Machine-learning estimates for possibly hypothetical materials (not simulated directly).

## Cu5B4Pd5Pt6Au6 (Cmmm)
ML-r²SCAN results
interband ε2 (0.5 eV): 80

## orthorhombic La-Mg-Ir compound LaMg4Ir (Pmma, no. 51)
ML-r²SCAN results
interband ε2 (0.5 eV): 80

## rhombohedral Si8P3NSe3 (R-3m, no. 166)
ML-r²SCAN results
interband ε2 (0.5 eV): 3.34

## cubic Ca3Al6V2Zn15Ni2 (Pn-3, no. 201)
ML-r²SCAN results
interband ε2 (0.5 eV): 64

## orthorhombic scandium titanium bismuth antimonide (ScTi8Bi2Sb2) (F222, no. 22)
ML-r²SCAN results
interband ε2 (0.5 eV): 53

## La2HfZn6Mo3Ir14 (P3m1)
ML-r²SCAN results
interband ε2 (0.5 eV): 58

## trigonal La-Y-Ru-Ga compound LaYRu2Ga2 (P-3m1, no. 164)
ML-r²SCAN results
interband ε2 (0.5 eV): 65

## orthorhombic Dy-Zn-Sn compound DyZnSn (Pnma, no. 62)
ML-r²SCAN results
interband ε2 (0.5 eV): 32.3

## Sr2Ga3Sn (P3m1)
ML-r²SCAN results
interband ε2 (0.5 eV): 11.9

## monoclinic Pu-Mn-Zn-Ag compound Pu3MnZn3Ag6 (P2/m, no. 10)
ML-r²SCAN results
interband ε2 (0.5 eV): 89

## TaV2C (Cmcm)
ML-r²SCAN results
interband ε2 (0.5 eV): 42.0

## tetragonal Hf-Al compound Hf2Al (I4/mcm, no. 140)
ML-r²SCAN results
interband ε2 (0.5 eV): 51

## orthorhombic palladium rhodium silicide (Pd2Rh5Si4) (Fmmm, no. 69)
ML-r²SCAN results
interband ε2 (0.5 eV): 58

## Cu2Y2Au3 (R-3m)
ML-r²SCAN results
interband ε2 (0.5 eV): 83

## monoclinic Ca-Pt-Ga compound Ca2PtGa12 (C2, no. 5)
ML-r²SCAN results
interband ε2 (0.5 eV): 76

## rhombohedral lanthanum magnesium gallium arsenide (LaMgGa2As) (R-3m, no. 166)
ML-r²SCAN results
interband ε2 (0.5 eV): 26.8

## Sc4NSe2Ga (P2/m)
ML-r²SCAN results
interband ε2 (0.5 eV): 31.4

## Sr5Ca15Zr3ZnPd8 (I4/mcm)
ML-r²SCAN results
interband ε2 (0.5 eV): 70

## CaRu (Pm-3m)
ML-r²SCAN results
interband ε2 (0.5 eV): 28.5

## trigonal Ba-Ca-Ir-Sn compound BaCaIr2Sn2 (P-3m1, no. 164)
ML-r²SCAN results
interband ε2 (0.5 eV): 27.8

## cubic gold samarium germanide (Au2Sm2Ge3) (Fd-3m, no. 227)
ML-r²SCAN results
interband ε2 (0.5 eV): 49

## HoHfGe (P4/nmm)
ML-r²SCAN results
interband ε2 (0.5 eV): 27.9

## Pd5Sn2Al (I4/mmm)
ML-r²SCAN results
interband ε2 (0.5 eV): 58

## Ti2Mo4Si5 (Ibam)
ML-r²SCAN results
interband ε2 (0.5 eV): 72